Surrogate-model predictions

HfO2 [Pca21], Li on Hf's site next to Mn on Hf's site by estimated hybrid DFT (HSE06) → E_b (positive if bound) for Li_{Hf}• + Mn_{Hf}• -> (Li_{Hf}-Mn_{Hf})•• 0.66 eV
theta-Al₂O₃ [C2/m], Cd_{Al}–S_{O} pair by ML-hybrid DFT (HSE06) (remark: shallow levels aren't counted) → acceptor level (0/-) above E_v 2.1 eV